Machine-learning estimates for real and hypothetical materials (not calculations):

Compound	Space group	Case	Method	Remark	Result
hexagonal Er5Si3	P63/mcm	-	ML-r²SCAN	-	formation enthalpy -0.79 eV/atom
tetragonal Ti4Re7SbN11	I4mm	-	ML-r²SCAN	-	direction-averaged coefficient of linear thermal expansion (CLTE) at 300 K 5.6 10⁻⁶/K
interface of Hg0.5625Cd0.4375Se with In0.375Ga0.625As0.5Sb0.5 (substrate: GaSb(110))	-	-	ML-HSE06+SOC	this method failed a lab check	electron barrier from Hg0.5625Cd0.4375Se into In0.375Ga0.625As0.5Sb0.5 0.53 eV
bilayer GeBi2Se4	-	-	ML-r2SCAN+rVV10	this method failed a lab check	work of separation W_sep 0.302 J m-2
tetragonal La2Ti2O5S2	I4/mmm	-	ML-r²SCAN	-	electronic part of the relative permittivity (εel) 6.22
amorphous hafnium aluminum oxide (Hf0.97Al0.03O1.985)	-	-	ML-r2SCAN+rVV10	a learned potential made the glass	Young's modulus 152 GPa
triclinic Bi14WO24	P1	-	ML-r²SCAN	-	shear modulus 24.6 GPa
tetragonal ThMgSbN	P4/nmm	neutral N vacancy, N-rich	ML-r²SCAN	-	formation energy 4.38 eV
Zr3Ir/H-terminated diamond(001) Schottky contact	-	-	ML-r2SCAN with HSE06 band edges	this method failed a lab check	n-type Schottky barrier 4.10 eV
hexagonal LaCuV (20-23)	P63/mmc	-	ML-PBEsol	-	surface energy 1.17 J m-2
orthorhombic Sr3Ga2P4	Pnnm	Mg-for-Ga substitution	ML-DD-RSH-CAM	further charges may be stable	E(0/-1) - E_VBM 0.01 eV
Bi3Te2S	P-3m1	neutral S vacancy, S-rich	ML-r2SCAN+rVV10	-	formation energy 1.84 eV
amorphous La46Ta34As20 oxide	-	-	ML-r²SCAN	a learned potential made the glass	energy of formation -3.12 eV/atom
GaSe(0001) [P63/mmc] with a cubic ZnS(111)A overlayer	-	-	ML-r2SCAN+rVV10	this method failed a lab check	W_sep 0.36 J m-2
amorphous Sb18Ge36Te18Se28	-	-	ML-r2SCAN with HSE06's shift	a learned potential made the glass; this method failed a lab check	estimated E_Tauc 0.56 eV
interface of CaHfO3 with SrHf0.5Ti0.5O3 (substrate: KTaO3(001))	-	-	an ML model of a dielectric-dependent hybrid+SOC	this method failed a lab check	electron barrier from CaHfO3 into SrHf0.5Ti0.5O3 -1.72 eV